A machine-learned model estimated all of the following values to approximate the stated functional; they are not calculations or measurements. Some random noise has been added.

If surrogate DFT-r2SCAN is used for a substitutional Al atom in the interfacial region of Au2Ga/Si (110) (remark: an idealized interface), the resulting bulk-to-interface segregation energy is -1.0 eV.
The surrogate DFT-r2SCAN value of the segregation energy (final minus initial energy as the dopant leaves the semiconductor interior for the best interface site) for the YGe (CrB type)/Si (100) interface with Cl at an interstitial site (remark: an idealized interface) is -3.6 eV.
We report the surrogate DFT-r2SCAN best-site segregation energy for a substitutional Mg atom sitting between the MoN (rock salt) film and the Si (100) surface (remark: an idealized interface) as -3.10 eV.
In the case of N on the Si sublattice at the Si (100) face beneath a layer of Cu (remark: an idealized interface), the interface segregation energy (lowest-energy interface site minus semiconductor bulk site) from surrogate DFT-r2SCAN is -1.7 eV.
The surrogate DFT-HSE06 prediction for the interstitial trapping energy (energy before capture minus energy after, neutral charge states throughout) of the defect in diamond-cubic Ge (Fd-3m) made by adding Li at an interstitial site to a monovacancy with four Si substituted in its first shell is about 1.0 eV.
The interstitial-to-cluster binding energy obtained with surrogate DFT-HSE06 for a single Ta interstitial trapped by a vacancy with three S on neighbouring lattice sites in diamond cubic silicon (No. 227) (remark: all defects neutral) is 1.7 eV.
The surrogate DFT-HSE06 value of the association energy (neutral defects, energy released on pairing) for the P-Pd pair (P_Si–Pd_i) in zinc-blende SiC is about 1.2 eV.
This section concerns an interface between NbGe2 and Si (110) containing a substitutional Te atom (remark: an idealized interface), whose solute segregation energy (energy with the dopant at its preferred interface site less that with it in the semiconductor) in surrogate DFT-r2SCAN is -2.51 eV.
Here the dopant segregation energy for substitutional As on the Si site at an interface site in the Ca5Ge3/Si (100) stack (remark: an idealized interface) is given by surrogate DFT-r2SCAN as about -1.00 eV.
Estimated pair binding energy (> 0 is attractive) for neutral defects for Hf on the Si site complexed with Ni on the Ge site in zinc-blende Si₀.₅Ge₀.₅ (F4̄3m, alloy with ordered site occupancy) (surrogate DFT-HSE06): 1.5 eV.
We report the surrogate DFT-HSE06 pairing energy for neutral pair from neutral constituents (> 0 is attractive) for a complex of an O vacancy and the S interstitial in sinoite (disilicon dinitride oxide) as about 6.5 eV.
